Compound	Space group	Method	Estimated absorption edge offset above E_g [eV]
Na3Mn2AgF12	Cc	ML-r2SCAN+rVV10 shifted to the HSE06 gap	0.063